Mg2ZnO3 (Cmc21), O vacancy by ML-DD-RSH-CAM (remark: further charges may be stable) -> (+/0) charge transition level above the VBM 3.85 eV
TiZrO4 (Cmmm), Zr vacancy by ML-r²SCAN with HSE06 band edges (remark: further charges may be stable) -> (+/0) charge transition level above the VBM 0.96 eV
RaMg3SiN4 (I41/a), N monovacancy by ML-HSE06 hybrid DFT (remark: further charges may be stable) -> (+/0) charge transition level above the VBM 3.20 eV
BaCuScTe2Se (Cmcm), Dy at the Cu position by ML-HSE06 hybrid DFT (remark: further charges may be stable; 4f levels left out) -> (+/0) charge transition level above the VBM 1.02 eV
La2O2(SO4) (C2/c), F at the O position by ML-HSE06 hybrid DFT (remark: further charges may be stable) -> (+/0) charge transition level above the VBM 6.08 eV
BaAl(BO3)F2 (P-62c), vanadium at the Al position by ML-r²SCAN with HSE06 band edges (remark: further charges may be stable) -> (+/0) charge transition level above the VBM 3.39 eV
ZnS (P3m1), Zn-on-S antisite by ML-HSE06 hybrid DFT (remark: further charges may be stable) -> (+/0) charge transition level above the VBM 2.04 eV
Sr3Al2P4 (C2/c), Si at the Al position by ML-DD-RSH-CAM (remark: further charges may be stable) -> (+/0) charge transition level above the VBM 1.96 eV